Task: estimate the ML-r2SCAN shifted to the HSE06 gap result for SrYAgO3 (space group P2_1/m, no. 11).
Answer: birefringence Δn at 589 nm 0.074

Q: What does ML-r2SCAN+rVV10 shifted to the HSE06 gap give for C4H8Cl4O2Te (space group P2/c)?
A: The birefringence Δn at 589 nm is 0.157.

Task: estimate the ML-r2SCAN+rVV10 shifted to the HSE06 gap result for Sr2SnS4 (space group Pnma, no. 62).
Answer: birefringence Δn at 589 nm 0.074

Q: What does ML-r2SCAN+rVV10 shifted to the HSE06 gap give for C8H8CuGe6N4Sb (space group P-1, no. 2)?
A: The birefringence Δn at 589 nm is 0.252.

Q: What does ML-r2SCAN shifted to the HSE06 gap give for CsLi6RuO6 (space group R-3m, no. 166)?
A: The birefringence Δn at 589 nm is 0.070.

Task: estimate the ML-r2SCAN shifted to the HSE06 gap result for MgAgO2 (space group P-1, no. 2).
Answer: birefringence Δn at 589 nm 1.62

Task: estimate the ML-r2SCAN+rVV10 shifted to the HSE06 gap result for Tl3Sc2USe6 (space group C2/m).
Answer: birefringence Δn at 589 nm 0.33

Q: What does ML-r2SCAN shifted to the HSE06 gap give for TiV4O12 (space group C2/c)?
A: The birefringence Δn at 589 nm is 0.110.

Task: estimate the ML-r2SCAN+U shifted to the HSE06 gap result for CsKY2Fe2O6 (space group Cmcm).
Answer: birefringence Δn at 589 nm 0.099

Q: What does ML-r2SCAN shifted to the HSE06 gap with spin–orbit coupling give for KFrI2 (space group P4/mmm, no. 123)?
A: The birefringence Δn at 589 nm is 0.0044.

Q: What does ML-r2SCAN+rVV10 shifted to the HSE06 gap give for CsEu2Cl5 (space group I4/mcm, no. 140)?
A: The birefringence Δn at 589 nm is 0.0124.

Task: estimate the ML-r2SCAN shifted to the HSE06 gap result for barium calcium tungstate (space group C2/m, no. 12).
Answer: birefringence Δn at 589 nm 0.0081

Task: estimate the ML-r2SCAN shifted to the HSE06 gap result for Tb4NdYO9 (space group C2/m, no. 12).
Answer: birefringence Δn at 589 nm 0.0149

Task: estimate the ML-r2SCAN shifted to the HSE06 gap with spin–orbit coupling result for Li2PtBr6 (space group P-31m, no. 162).
Answer: birefringence Δn at 589 nm 0.091

Task: estimate the ML-r2SCAN+rVV10 shifted to the HSE06 gap result for Ra6RhP2Cl3 (space group C2/m, no. 12).
Answer: birefringence Δn at 589 nm 0.33

Task: estimate the ML-r2SCAN+rVV10 shifted to the HSE06 gap result for C18H10BF2N3 (space group P-1, no. 2).
Answer: birefringence Δn at 589 nm 1.83

Q: What does ML-r2SCAN+rVV10 shifted to the HSE06 gap give for C18H28Br4N4O10S2Cd (space group P-1, no. 2)?
A: The birefringence Δn at 589 nm is 0.220.

Task: estimate the ML-r2SCAN shifted to the HSE06 gap result for CsKW3O10 (space group P-1, no. 2).
Answer: birefringence Δn at 589 nm 0.073

Q: What does ML-r2SCAN+rVV10 shifted to the HSE06 gap give for Pa2O2Se2Te (space group R-3c, no. 167)?
A: The birefringence Δn at 589 nm is 0.45.

Q: What does ML-r2SCAN+U shifted to the HSE06 gap give for SrAlRuO6 (space group P312, no. 149)?
A: The birefringence Δn at 589 nm is 0.67.

Q: What does ML-r2SCAN shifted to the HSE06 gap give for Ca3RhF9 (space group Cc, no. 9)?
A: The birefringence Δn at 589 nm is 0.0249.

Q: What does ML-r2SCAN+rVV10 shifted to the HSE06 gap give for ScInI4 (space group C2/m, no. 12)?
A: The birefringence Δn at 589 nm is 0.60.

Task: estimate the ML-r2SCAN+rVV10 shifted to the HSE06 gap result for KInICl (space group R3m, no. 160).
Answer: birefringence Δn at 589 nm 0.076

Q: What does ML-r2SCAN+U shifted to the HSE06 gap give for ditungsten trioxide (space group Iba2, no. 45)?
A: The birefringence Δn at 589 nm is 0.62.